Calculated results with some random noise added

theta-Al2O3, nitrogen at an oxygen site next to a missing aluminum atom by approximate HSE06 (remark: N_O–v_Al(+4) may not be converged; N_O–v_Al can rearrange into a lower defect; the host may rearrange around v_Al(+1)) => complex binding energy for total charge +4 6.25 eV